Estimates for ideal, clean interfaces

[estimated r²SCAN+rVV10] CrB(111)/ZrTe₅(010) interface: work of interfacial separation = 0.74 J/m²
[estimated r²SCAN+rVV10] HfTe₅(010)/HgF₂(111) interface (remark: this method failed a lab check: work of separation): work of interfacial separation = 0.44 J/m²
[estimated r²SCAN+rVV10] GeSe(100)/ZnSb₂O₆(100) interface: work of interfacial separation = 0.48 J/m²
[estimated r²SCAN+rVV10] PtS(112)/cubic C(111) interface: work of interfacial separation = 3.02 J/m²
[estimated r²SCAN+rVV10] Fddd BaAu2P4(011) on R-3m B(10-11): work of interfacial separation = 2.01 J/m²
[estimated r²SCAN+rVV10] ScB₂(112̄0)/Pd₃Te₂(010) interface: work of interfacial separation = 2.72 J/m²
[estimated r²SCAN+rVV10] Cu(001)/LiYF₄(101) (scheelite type) stack (remark: this method failed a lab check: a work of adhesion's change between two substrates): work of separation (WoS) = 0.48 J/m²
[estimated r²SCAN+rVV10] MnIr(101)/Co₂MnGa(111) interface: work of interfacial separation = 4.4 J/m²
[estimated r²SCAN+rVV10] As₂Se₃(010)/CuInTe₂(110) interface: work of interfacial separation = 0.33 J/m²
[estimated r²SCAN+rVV10] ZrTe₃(101̄)/Ru(101̄0) interface: work of interfacial separation = 2.54 J/m²
[estimated r²SCAN+rVV10] I4/mmm La2BiO2(103) on F-43m CuI(110) (remark: this method failed a lab check: work of separation): work of interfacial separation = 0.57 J/m²
[estimated r²SCAN+rVV10] Ta(100)/NbTe₄(110) interface: work of interfacial separation = 2.63 J/m²
[estimated r²SCAN+rVV10] I-42d CuInS2(110) on P21/c Sr2B2O5(001): work of interfacial separation = 1 J/m²
[estimated r²SCAN+rVV10] WC(101̄0)/TbMg(110) interface: work of interfacial separation = 3.46 J/m²
[estimated r²SCAN+rVV10] Xe(111)/CaAgAs(101̄0) interface: work of interfacial separation = 0.26 J/m²
[estimated r²SCAN+rVV10] RuO₂(100)/GdScO₃(100) interface (remark: this method failed a lab check: work of separation): work of interfacial separation = 2.35 J/m²